Machine-learning estimates, not calculations

Crystal & Space group & Case & Method & Pair binding energy for a Fermi level at the conduction band's bottom [eV] \\
\hline
monoclinic HfO2 & P21/c & complex of Be occupying one Hf site and an interstitial H atom at nearest-neighbour separation & ML-estimated HSE06 & 0.02 \\